- YZrGe₃C in Cmmm: ML-r2SCAN+rVV10 shear modulus 68 GPa
- La11AlRh20O48 in F222, (001) surface: ML-DFT-r2SCAN surface energy 1.62 J/m²
- Rb₂USnSe₄ in Pmmn, (010) face: ML-r2SCAN+rVV10 surface energy 0.33 J/m²
- CsHoZnTe3 in Cmcm, Zr on Ho's site: ML-r2SCAN+rVV10 with HSE06 band edges (remark: further charges may be stable; 4f levels left out) transition level above valence band (+1/0) 1.15 eV
- LaReO₄(CO₃) in C2/m: ML-r2SCAN+rVV10 bulk modulus 45.5 GPa
- CaZrO₃/Ba₀.₅Ca₀.₅Sn₀.₇₅Ti₀.₂₅O₃ heterostructure, coherently strained to (001)-oriented La₀.₅Y₀.₅Al₀.₂₅Lu₀.₇₅O₃: an ML model of a dielectric-dependent hybrid with spin–orbit coupling (remark: this method failed a lab check) hole barrier from the first layer into the second 0.06 eV
- a-SiBN (atomic ratio Si:B:N = 27:52:21, density 2.115 g/cm³): ML-r2SCAN+rVV10 (remark: a learned potential made the glass) Young's modulus 145 GPa
- AgSbO₃/BaₓPb₁₋ₓSnO₃ (x = 0.5) heterostructure, coherently strained to (001)-oriented KTaO₃: an ML model of a dielectric-dependent hybrid with spin–orbit coupling (remark: this method failed a lab check) hole barrier from the first layer into the second 0.44 eV